Approximate values from a learned model for known or invented materials (not simulated directly)

We ran ML-r²SCAN+rVV10 on the RuAs₂(001)/MgAs₄(100) interface, fit 2 (remark: this method failed a lab check) and found that its work of separation is 1.44 J/m².
When the ZnIn₂Te₄(100)/SrTe(100) interface is calculated with ML-r²SCAN+rVV10 (remark: this method failed a lab check), the work of separation is 0.21 J/m².